All results below come from a machine-learned surrogate that estimates what the named method would give; none is a calculation or measurement. Some random noise has been added.

We report the estimated r2SCAN interfacial segregation energy (energy at the preferred interface site, taking the semiconductor interior as zero) for interstitial Ta at the buried interface of Sr5Ge3-covered Ge(110) (remark: an idealized interface) as -2.4 eV.
Within estimated r2SCAN, the interfacial segregation energy for Te at a site normally held by Si placed at the Rh-on-Si(111) interface (remark: an idealized interface) comes to -1.9 eV.
The segregation energy per dopant atom obtained with estimated r2SCAN for P on the Ge sublattice at the plane of contact between V3Si and Ge(110) (remark: an idealized interface) is -2.5 eV.
The entry for the amorphous Hf0.7Ga0.3O1.85/SiGe3(001) interface with Mg occupying one Si site (remark: an idealized interface; a learned potential made the glass) records the estimated r2SCAN best-site segregation energy as -0.6 eV.
The estimated r2SCAN number for the segregation energy per dopant atom of an interface between Ni3Sb and Si(001) containing Hf at an interstitial site (remark: an idealized interface) is about -3.6 eV.
Estimated r2SCAN puts the segregation energy for a single Ge atom replacing Si sitting between the WB (relaxed from COD 9008954) film and the Si(110) surface (remark: an idealized interface) at 0.0 eV.
The best-site segregation energy (interface minus semiconductor interior) for the B_i defect sitting between the TiSi (FeB type) film and the SiGe(001) surface (remark: an idealized interface), according to estimated r2SCAN, is about -3.54 eV.
The predicted interfacial dopant segregation energy for the alpha-FeSi2/Ge(001) heterointerface hosting substitutional Bi (remark: an idealized interface), using estimated r2SCAN, is -1.7 eV.
The estimated r2SCAN interface segregation energy for HfGe (FeB type) on Si(001) with a single Pd interstitial at the interface (remark: an idealized interface) is about -1.37 eV.
Within the estimated r2SCAN approximation, the segregation energy per dopant atom for B on a host lattice site at the interface that Ge(001) forms with Ta5Si3 (remark: an idealized interface) takes the value -1.09 eV.
Question: For the ScPd3/Ge(111) interface with the C_Ge substitutional defect (remark: an idealized interface), what is the segregation energy (best interface site versus semiconductor bulk, negative values favour pile-up) in estimated r2SCAN? Answer: about -0.4 eV.
Using estimated r2SCAN, we find that the interface segregation energy (referenced to the dopant inside the semiconductor, negative if the best interface site attracts it) for an interface between CoSi2 and Ge(111) containing a single Cu interstitial (remark: an idealized interface) is -1.2 eV.
